# ML estimates for possibly hypothetical materials (not simulated directly)

When amorphous Hf41Ta32Al27 oxide is calculated with ML-r2SCAN+rVV10 (remark: a learned potential made the glass), the formation energy is -3.4 eV/atom.